Machine-learning estimates, not calculations

Task: estimate the ML-r2SCAN+rVV10 result for a film of orthorhombic tin sesquisulfide (001) on tetragonal thallium indium ditelluride (110).
Answer: separation work 0.31 J m⁻²

Task: estimate the ML-r2SCAN+rVV10 result for a film of tetragonal zinc germanium arsenide (110) on cubic lead titanate (110).
Answer: separation work 1.26 J m⁻²

Task: estimate the ML-r2SCAN+rVV10 result for P6/mmm NbB2(0001) on Im-3m K(110).
Answer: separation work 1.45 J m⁻²

Task: estimate the ML-r2SCAN+rVV10 result for a film of α-MoB(001) on tetragonal copper cadmium tin sulfide (001) (remark: this method failed a lab check: work of separation).
Answer: separation work 1.02 J m⁻²

Q: What does ML-r2SCAN+rVV10 give for a film of orthorhombic Ag3Sn(001) on orthorhombic iron diselenide (001) (remark: this method failed a lab check: work of separation)?
A: The separation work is 1.37 J m⁻².

Q: What does ML-r2SCAN+rVV10 give for a film of fcc platinum(100) on orthorhombic palladium monogermanide (101)?
A: The separation work is 3.95 J m⁻².

Q: What does ML-r2SCAN+rVV10 give for a film of orthorhombic diniobium carbide (011) on orthorhombic calcium zirconate (010) (remark: this method failed a lab check: work of separation)?
A: The separation work is 2.22 J m⁻².

Task: estimate the ML-r2SCAN+rVV10 result for Pnma TiB(001) on C2/m GaTe(20-1) (remark: this method failed a lab check: work of separation).
Answer: separation work 0.95 J m⁻²

Q: What does ML-r2SCAN+rVV10 give for a film of tetragonal InGaAs2(100) [zincblende (110)] on orthorhombic nickel ferrite (100) [spinel (110)]?
A: The separation work is 1.48 J m⁻².

Q: What does ML-r2SCAN+rVV10 give for a film of trigonal SrMg2Sb2(0001) on monoclinic ditellurium pentoxide (001)?
A: The separation work is 0.92 J m⁻².

Q: What does ML-r2SCAN+rVV10 give for Im-3m Na(110) on P6/mmm FeSn(0001)?
A: The separation work is 1.31 J m⁻².

Q: What does ML-r2SCAN+rVV10 give for a film of hexagonal aluminum diboride (10-12) on cubic lead sulfide (111) (remark: this method failed a lab check: work of separation)?
A: The separation work is 0.63 J m⁻².

Task: estimate the ML-r2SCAN+rVV10 result for a film of tetragonal BaNb4O6(100) on spinel zinc chromite (100) (remark: this method failed a lab check: work of separation).
Answer: separation work 2.87 J m⁻²

Task: estimate the ML-r2SCAN+rVV10 result for Ta(110) on ZrSi(210) (FeB structure) (remark: this method has passed no lab check, and failed one on pairs that react).
Answer: ideal work of separation (W_sep) 3.74 J m⁻²

Q: What does ML-r2SCAN+rVV10 give for a film of orthorhombic Ag2BaSnSe4(010) on cubic lead sulfide (111)?
A: The separation work is 0.38 J m⁻².

Task: estimate the ML-r2SCAN+rVV10 result for a film of orthorhombic La3TaO7(001) on β-ZrMo2O8(001).
Answer: separation work 1.16 J m⁻²

Task: estimate the ML-r2SCAN+rVV10 result for Mg(0001) on ZrSi(210) (FeB structure) (remark: this method has passed no lab check, and failed one on pairs that react).
Answer: ideal work of separation (W_sep) 1.82 J m⁻²

Q: What does ML-r2SCAN+rVV10 give for a film of bcc niobium(100) on cubic Mg3NF3(100) (remark: this method failed a lab check: work of separation)?
A: The separation work is 1.31 J m⁻².

Task: estimate the ML-r2SCAN+rVV10 result for a film of cubic Pd13Te3(111) on cubic scandium dodecaboride (111).
Answer: separation work 3.5 J m⁻²

Task: estimate the ML-r2SCAN+rVV10 result for C2/m Pt3Si(10-1) on Fm-3m CoSi2(111).
Answer: separation work 3.11 J m⁻²

Task: estimate the ML-r2SCAN+rVV10 result for a film of hexagonal magnesium(10-10) on L12 VIr3(100).
Answer: separation work 3.75 J m⁻²

Task: estimate the ML-r2SCAN+rVV10 result for a film of orthorhombic rhodium(III) oxide (100) on tetragonal Si3Ge(112) [diamond structure (110)].
Answer: separation work 2.94 J m⁻²

Task: estimate the ML-r2SCAN+rVV10 result for a film of bcc sodium(110) on α-V3S(101).
Answer: separation work 1.14 J m⁻²

Q: What does ML-r2SCAN+rVV10 give for a film of rhombohedral barium hexafluorogermanate (10-10) on cubic beryllium sulfide (110)?
A: The separation work is 0.26 J m⁻².